Surrogate-model predictions

B2 HoHg(111) on top of hexagonal Ta2GaC(0001) | ML-estimated r2SCAN+rVV10 | work of separation 3.31 J/m²
F-43m BN(100) on Pnna GeAsSe(001) | ML-estimated r2SCAN+rVV10 | work of separation 0.55 J/m²
cubic LaPt2(111) on top of trigonal BaMg2Sb2(0001) | ML-estimated r2SCAN+rVV10 (remark: this method failed a lab check: work of separation) | work of separation 1.61 J/m²
R-3m RbSmO2(0001) on Cmc21 K2S3(110) | ML-estimated r2SCAN+rVV10 | work of separation 0.43 J/m²
Fm-3m Au(100) on C2/m Sr2Ru3O10(10-1) | ML-estimated r2SCAN+rVV10 | work of separation 1.06 J/m²
hexagonal Co(0001) on top of cubic SrTl(100) | ML-estimated r2SCAN+rVV10 | work of separation 2.14 J/m²
Pnma NiGe(101) on Pnma ZrGe(001) | ML-estimated r2SCAN+rVV10 | work of separation 2.65 J/m²
Fm-3m Au(111) on Pm-3n Nb3Au(111) | ML-estimated r2SCAN+rVV10 | work of separation 3.58 J/m²
Pm-3m LaSn3(110) on P63/mmc Cr2AlC(0001) | ML-estimated r2SCAN+rVV10 | work of separation 3.16 J/m²
cubic Nb3Ge(100) on top of tetragonal PaAs2(001) | ML-estimated r2SCAN+rVV10 | work of separation 2.45 J/m²
monoclinic HfSe3(001) on top of PuBr3-type DyCl3(021) | ML-estimated r2SCAN+rVV10 | work of separation 0.14 J/m²
3C-Ag(111) on top of cubic Ba3SnO(100) | ML-estimated r2SCAN+rVV10 | work of separation 1.47 J/m²
cubic ScSe(100) on top of cubic Pd13Te3(100) | ML-estimated r2SCAN+rVV10 | work of separation 2.35 J/m²
Fm-3m Au(110) on P63/mmc CuS(0001) | ML-estimated r2SCAN+rVV10 | work of separation 1.53 J/m²
hexagonal AlB2(0001) on top of trigonal SrMg2N2(0001) | ML-estimated r2SCAN+rVV10 (remark: this method failed a lab check: work of separation) | work of separation 1.34 J/m²
marcasite-type NiSb2(010) on top of ε-Ni3N(11-21) | ML-estimated r2SCAN+rVV10 | work of separation 2.06 J/m²